Estimates for ideal, clean interfaces

| formula | theory | remark | interfacial work of separation [J m⁻²] |
|---|---|---|---|
| tetragonal ZnCN2(110) with a body-centered cubic Na(110) overlayer | ML-estimated r²SCAN+rVV10 | this method failed a lab check: work of separation | 0.82 |
| face-centered cubic Au(111) with a cubic YB6(111) overlayer | ML-estimated r²SCAN+rVV10 | - | 1.97 |
| wurtzite-stannite Cu2CdSiS4(010) with an orthorhombic Ba3P4(010) overlayer | ML-estimated r²SCAN+rVV10 | - | 0.69 |
| cuprite Cu2O(110) with a tetragonal TiAl(110) overlayer | ML-estimated r²SCAN+rVV10 | this method failed a lab check: work of separation | 3.11 |
| orthorhombic CdP2(100) with a cubic HfC(100) overlayer | ML-estimated r²SCAN+rVV10 | this method failed a lab check: work of separation | 0.95 |
| hexagonal LaZn5(11-21) with a monoclinic Ni3Sn4(100) overlayer | ML-estimated r²SCAN+rVV10 | - | 2.52 |
| hexagonal InGaO3(0001) with a CrVO4-type InVO4(010) overlayer | ML-estimated r²SCAN+rVV10 | - | 1.79 |
| Pt(001)/MgCO3(10−14) | ML-estimated r²SCAN+rVV10 | this method failed a lab check: a work of adhesion's change between two substrates | 0.61 |
| I4/mcm Ta2B(211) on I4/mcm CuAl2(211) | ML-estimated r²SCAN+rVV10 | - | 4.02 |
| orthorhombic NbB(001) with an orthorhombic WTe2(001) overlayer | ML-estimated r²SCAN+rVV10 | - | 1.27 |
| Fm-3m CeO2(111) on Pmn21 Cu2MgSiSe4(010) | ML-estimated r²SCAN+rVV10 | - | 0.7 |
| antifluorite Ir2P(111) with a cubic V3Si(100) overlayer | ML-estimated r²SCAN+rVV10 | - | 4.76 |
| orthorhombic Ba3P4(110) with an orthorhombic OsP2(101) overlayer | ML-estimated r²SCAN+rVV10 | - | 1.3 |
| Fm-3m SrO(100) on Pnma LaAsTe(101) | ML-estimated r²SCAN+rVV10 | - | 0.73 |
| orthorhombic Nb3B4(101) with a hexagonal NbAu2(10-11) overlayer | ML-estimated r²SCAN+rVV10 | - | 4.2 |
| tetragonal CdSiAs2(110) with a hexagonal InGaO3(10-12) overlayer | ML-estimated r²SCAN+rVV10 | - | 1.54 |
| La(001)/WO2(111) | ML-estimated r²SCAN+rVV10 | this method has passed no lab check, and failed one on pairs that react | 2.42 |
| Fm-3m ScB12(111) on P63/mcm Ta5N6(0001) | ML-estimated r²SCAN+rVV10 | - | 4.14 |
| Pm-3m TmIn3(100) on Pnnm RuAs2(101) | ML-estimated r²SCAN+rVV10 | this method failed a lab check: work of separation | 2.47 |
| Fm-3m Ca(110) on Im-3m W(111) | ML-estimated r²SCAN+rVV10 | - | 2.41 |
| orthorhombic Ni2Si(101) with a hexagonal Zn(0001) overlayer | ML-estimated r²SCAN+rVV10 | - | 2.51 |
| A15 Nb3Te(110) with a tetragonal TiGa3(112) overlayer | ML-estimated r²SCAN+rVV10 | - | 4.26 |
| I4/mmm WSi2(101) on Fd-3m C(110) | ML-estimated r²SCAN+rVV10 | this method failed a lab check: work of separation | 4 |
| Y(0001)/WC-terminated W2C(110) | ML-estimated r²SCAN+rVV10 | this method has passed no lab check, and failed one on pairs that react | 4.05 |